# Learned estimates of DFT results for real and hypothetical materials (not first-principles results)

Mg<sub>9</sub>Pt<sub>2</sub>Ga in P4/mmm, No. 123; ML-r²SCAN; worst-axis ρ<sub>0λ</sub> 14.3 ×10⁻¹⁶ Ω m²
YMo<sub>3</sub> in Immm, No. 71; ML-r²SCAN; worst-axis ρ<sub>0λ</sub> 14.3 ×10⁻¹⁶ Ω m²
Y<sub>7</sub>Tm<sub>3</sub> in C2/m, No. 12; ML-r²SCAN; worst-axis ρ<sub>0λ</sub> 34.6 ×10⁻¹⁶ Ω m²
Y4MoS3 in Cmmm; ML-r²SCAN; worst-axis ρ<sub>0λ</sub> 34.1 ×10⁻¹⁶ Ω m²
Ni<sub>2</sub>RhZnN in P4/mmm, No. 123; ML-r²SCAN; worst-axis ρ<sub>0λ</sub> 12.3 ×10⁻¹⁶ Ω m²
Y<sub>4</sub>Rh<sub>2</sub>Ag in R-3m, No. 166; ML-r²SCAN; worst-axis ρ<sub>0λ</sub> 16.3 ×10⁻¹⁶ Ω m²
Sr<sub>4</sub>Ni in I4/mmm, No. 139; ML-r²SCAN; worst-axis ρ<sub>0λ</sub> 42.9 ×10⁻¹⁶ Ω m²
V<sub>5</sub>Ni<sub>6</sub>Ge in Immm, No. 71; ML-r²SCAN; worst-axis ρ<sub>0λ</sub> 24.8 ×10⁻¹⁶ Ω m²
AuGa4 in C2/m; ML-r²SCAN; worst-axis ρ<sub>0λ</sub> 16.7 ×10⁻¹⁶ Ω m²
Ca8PtSn2 in C2/m; ML-r²SCAN; worst-axis ρ<sub>0λ</sub> 79 ×10⁻¹⁶ Ω m²
La<sub>3</sub>Si<sub>2</sub>Sn in P-3m1, No. 164; ML-r²SCAN; worst-axis ρ<sub>0λ</sub> 40.8 ×10⁻¹⁶ Ω m²
Fe<sub>3</sub>V<sub>4</sub>Ir in Pmma, No. 51; ML-r²SCAN; worst-axis ρ<sub>0λ</sub> 15.1 ×10⁻¹⁶ Ω m²
Pt<sub>9</sub>Ga<sub>3</sub>Sn<sub>4</sub> in P312, No. 149; ML-r²SCAN; worst-axis ρ<sub>0λ</sub> 36.0 ×10⁻¹⁶ Ω m²
PtZnGe<sub>4</sub> in I4/mcm, No. 140; ML-r²SCAN; worst-axis ρ<sub>0λ</sub> 28.5 ×10⁻¹⁶ Ω m²
V<sub>5</sub>Ni<sub>6</sub>Pt in Immm, No. 71; ML-r²SCAN; worst-axis ρ<sub>0λ</sub> 21.1 ×10⁻¹⁶ Ω m²
Y<sub>3</sub>Al<sub>2</sub>Sn in P-3m1, No. 164; ML-r²SCAN; worst-axis ρ<sub>0λ</sub> 26.2 ×10⁻¹⁶ Ω m²
Ca<sub>3</sub>CuAu<sub>3</sub> in C2/m, No. 12; ML-r²SCAN; worst-axis ρ<sub>0λ</sub> 27.5 ×10⁻¹⁶ Ω m²
Y2U4Ru3N3 in C2/c; ML-r²SCAN; worst-axis ρ<sub>0λ</sub> 55 ×10⁻¹⁶ Ω m²
Fe<sub>2</sub>Co<sub>3</sub>Sn in C2/m, No. 12; ML-r²SCAN; worst-axis ρ<sub>0λ</sub> 15.1 ×10⁻¹⁶ Ω m²
Ni9CuGe2 in P4/mmm; ML-r²SCAN; worst-axis ρ<sub>0λ</sub> 17.7 ×10⁻¹⁶ Ω m²
Y<sub>12</sub>Ta<sub>4</sub>Nb<sub>8</sub>Ge<sub>3</sub>C<sub>21</sub> in C2/m, No. 12; ML-r²SCAN; worst-axis ρ<sub>0λ</sub> 67 ×10⁻¹⁶ Ω m²
TiNb<sub>14</sub>Al in P4/mmm, No. 123; ML-r²SCAN; worst-axis ρ<sub>0λ</sub> 8.7 ×10⁻¹⁶ Ω m²
V<sub>3</sub>MnRu<sub>4</sub> in Pmmm, No. 47; ML-r²SCAN; worst-axis ρ<sub>0λ</sub> 22.1 ×10⁻¹⁶ Ω m²
Ta<sub>4</sub>Pd in Fmmm, No. 69; ML-r²SCAN; worst-axis ρ<sub>0λ</sub> 11.6 ×10⁻¹⁶ Ω m²